Estimates for ideal, clean interfaces

[ML-r2SCAN+rVV10] rhombohedral Ga2O3(10-11) on top of hexagonal BaNiO3(11-20): work of separation = 1 J m⁻²